Estimates, from a fitted model

For each compound: ML-estimated bandgap [electron-volts]; ML-estimated thermal conductivity κ [W/(m K)]
RbInSn$_{2}$O$_{6}$ (rubidium indium tin oxide), 3.35 4.97
SrSm$_{2}$PtO$_{5}$ (strontium samarium platinum oxide), 2.87 2.06
Ba$_{3}$H$_{3}$Ru$_{2}$W$_{6}$O$_{27}$, 1.97 1.65
Cl$_{3}$O$_{2}$SbSn$_{2}$, 2.73 1.02
La3AsSe5Br2 (Cc), 2.03 0.66
Rb$_{5}$Co$_{2}$F$_{9}$ (rubidium cobalt fluoride), 4.51 1.62
Rb$_{3}$AsO$_{4}$, 4.89 1.26
NaYb$_{0.3}$Bi$_{0.7}$S$_{2}$ (sodium ytterbium bismuth sulfide), 1.26 0.97